Within ML-DFT-r2SCAN, Na2CoCu5P5Pd6 [Pmm2] is found to have a CIELAB lightness of 75.2.
Within ML-DFT-r2SCAN, Ba3AuGa4 [Pmmn] is found to have a CIELAB lightness of 75.5.
LuRhSb4 [Cmcm] was studied in ML-DFT-r2SCAN, where its CIELAB lightness equals 80.2.
PrIr4B4 [P42/n] was studied in ML-DFT-r2SCAN, where its CIELAB lightness equals 74.4.
Within ML-DFT-r2SCAN, La2ZnHf4Ga3 [P-4m2] is found to have a CIELAB lightness of 77.8.
Within ML-DFT-r2SCAN, SrMgZn11 [Pmmm] is found to have a CIELAB lightness of 89.5.
Li5Am2InFe4Ir2 [Pmmn] was studied in ML-DFT-r2SCAN, where its CIELAB lightness equals 77.3.
Sc3N2H3 [R-3m] was studied in ML-DFT-r2SCAN, where its CIELAB lightness equals 59.1.
Within ML-DFT-r2SCAN, Eu2Zr6Zn10Fe5Pt4 [Cmm2] is found to have a CIELAB lightness of 79.3.
Within ML-DFT-r2SCAN, BaSr3Zn8 [R3m] is found to have a CIELAB lightness of 86.4.
ScRu2 [Fd-3m] was studied in ML-DFT-r2SCAN, where its CIELAB lightness equals 87.5.
Within ML-DFT-r2SCAN, ScPd6Ir [Cmmm] is found to have a CIELAB lightness of 82.4.